Estimates for ideal, clean interfaces

When orthorhombic Co<sub>2</sub>Si (100) grown on tetragonal WB (001) is calculated with ML-r²SCAN+rVV10, the work of interfacial separation is 5.3 J/m².

When cubic Fe (110) grown on α-CdP<sub>2</sub> (110) is calculated with ML-r²SCAN+rVV10 (remark: this method failed a lab check: work of separation), the work of interfacial separation is 2.42 J/m².

When olivine-structured BeAl<sub>2</sub>O<sub>4</sub> (100) covered by Pb (111) is calculated with ML-r²SCAN+rVV10 (remark: this method failed a lab check: a work of adhesion's change between two substrates), the work of separation (WoS) is 0.84 J/m².

We ran ML-r²SCAN+rVV10 on cubic LuPd (110) grown on trirutile ZnSb<sub>2</sub>O<sub>6</sub> (101) (remark: this method failed a lab check: work of separation) and found that its work of interfacial separation is 4.01 J/m².

We ran ML-r²SCAN+rVV10 on P-421c Pd4S(100) on P41212 SiO2(101) (remark: this method failed a lab check: work of separation) and found that its work of interfacial separation is 2.15 J/m².

When rhombohedral As (0001) grown on cubic NaF (100) is calculated with ML-r²SCAN+rVV10 (remark: this method failed a lab check: work of separation), the work of interfacial separation is 0.24 J/m².

When hexagonal TiB<sub>2</sub> (10-12) grown on hexagonal Pt<sub>2</sub>B (0001) is calculated with ML-r²SCAN+rVV10, the work of interfacial separation is 3.84 J/m².

We ran ML-r²SCAN+rVV10 on tetragonal MnGa (001) grown on orthorhombic BaB<sub>2</sub>Se<sub>6</sub> (001) (remark: this method failed a lab check: work of separation) and found that its work of interfacial separation is 1.92 J/m².

We ran ML-r²SCAN+rVV10 on 6H SiC (10-10) grown on trigonal HfS<sub>2</sub> (0001) and found that its work of interfacial separation is 0.64 J/m².

When rock salt-structured NaCl (110) covered by NiAl (110) is calculated with ML-r²SCAN+rVV10 (remark: this method failed a lab check: a work of adhesion's change between two substrates), the work of separation (WoS) is 0.4 J/m².

We ran ML-r²SCAN+rVV10 on F-43m ScNiSb(110) on F-43m HfPdSn(110) and found that its work of interfacial separation is 3.76 J/m².

When Fm-3m CaO(100) on Fm-3m LiCl(100) is calculated with ML-r²SCAN+rVV10, the work of interfacial separation is 0.35 J/m².

We ran ML-r²SCAN+rVV10 on CsCl-type ThTe (111) grown on tetragonal Zr<sub>2</sub>Ni (110) and found that its work of interfacial separation is 3.19 J/m².

When hexagonal TaB<sub>2</sub> (10-11) grown on hexagonal Cd (10-11) is calculated with ML-r²SCAN+rVV10, the work of interfacial separation is 1.69 J/m².

We ran ML-r²SCAN+rVV10 on monoclinic TaSb<sub>2</sub> (001) grown on hexagonal Nb<sub>4</sub>AlC<sub>3</sub> (0001) and found that its work of interfacial separation is 3.78 J/m².

When Pm-3m Ni3Si(111) on P4/nmm AgLaOS(001) is calculated with ML-r²SCAN+rVV10 (remark: this method failed a lab check: work of separation), the work of interfacial separation is 1.68 J/m².

We ran ML-r²SCAN+rVV10 on Im-3m Mo(110) on I4/mcm Fe2B(001) and found that its work of interfacial separation is 5.35 J/m².

When P63/mmc Ti2AlC(0001) on F-43m GaN(110) is calculated with ML-r²SCAN+rVV10 (remark: this method failed a lab check: work of separation), the work of interfacial separation is 3.59 J/m².

We ran ML-r²SCAN+rVV10 on cubic Ir (111) grown on rhombohedral LiPb (01-12) and found that its work of interfacial separation is 2.67 J/m².

When rhombohedral BaNiF<sub>6</sub> (11-20) grown on α-CdP<sub>2</sub> (110) is calculated with ML-r²SCAN+rVV10, the work of interfacial separation is 1.01 J/m².

We ran ML-r²SCAN+rVV10 on orthorhombic BaPd (010) grown on palmierite-type Sr<sub>3</sub>V<sub>2</sub>O<sub>8</sub> (0001) (remark: this method failed a lab check: work of separation) and found that its work of interfacial separation is 0.88 J/m².

When Fm-3m NdSe(100) on Pnma PdGe(011) is calculated with ML-r²SCAN+rVV10, the work of interfacial separation is 1.61 J/m².

We ran ML-r²SCAN+rVV10 on CaCu5-type ThIr<sub>5</sub> (10-10) grown on hexagonal Tm (10-11) and found that its work of interfacial separation is 4.88 J/m².

We ran ML-r²SCAN+rVV10 on orthorhombic SrSn (010) grown on hexagonal AlN (10-10) (remark: this method failed a lab check: work of separation) and found that its work of interfacial separation is 1.55 J/m².

We ran ML-r²SCAN+rVV10 on MAX-phase Ti<sub>2</sub>AlN (0001) grown on trigonal TiS<sub>2</sub> (0001) (remark: this method failed a lab check: work of separation) and found that its work of interfacial separation is 3.44 J/m².

We ran ML-r²SCAN+rVV10 on wurtzite-derived Mg<sub>2</sub>PN<sub>3</sub> (100) grown on rhombohedral ScCl<sub>3</sub> (0001) and found that its work of interfacial separation is 0.27 J/m².

We ran ML-r²SCAN+rVV10 on cubic TbHg (111) grown on cubic ScAl<sub>3</sub> (111) and found that its work of interfacial separation is 2.13 J/m².

We ran ML-r²SCAN+rVV10 on Im-3m Na(110) on P6/mmm BaAg5(11-21) and found that its work of interfacial separation is 0.96 J/m².

When cubic HfRu (110) grown on cubic Nb<sub>3</sub>Pt (110) is calculated with ML-r²SCAN+rVV10, the work of interfacial separation is 4.41 J/m².

When orthorhombic Zn<sub>2</sub>SnO<sub>4</sub> (010) [spinel (110)] grown on cubic BeS (110) is calculated with ML-r²SCAN+rVV10, the work of interfacial separation is 1.55 J/m².

When tetragonal WB (001) grown on enargite Cu<sub>3</sub>AsS<sub>4</sub> (110) is calculated with ML-r²SCAN+rVV10 (remark: this method failed a lab check: work of separation), the work of interfacial separation is 1.7 J/m².

When cubic LiZn (100) grown on cubic YH<sub>2</sub> (111) is calculated with ML-r²SCAN+rVV10, the work of interfacial separation is 1.28 J/m².